Estimated by a model fitted to DFT

1. Cu(111)–AlF3(10−10) interface: estimated r²SCAN+rVV10 (remark: this method failed a lab check: a work of adhesion's change between two substrates) separation work 0.2 J/m2